Neural-network predictions (not first-principles results).

Calculations on Mg2Ge2RuN3F10 in P-1, triclinic with ML-r2SCAN yield an electronic contribution to the dielectric constant from r2SCAN of 2.78.

With ML-r²SCAN+rVV10 with HSE06 band edges, we obtain for Na(110) bonded to PbF2(111) (fluorite type) an n-type barrier height of 1.06 eV.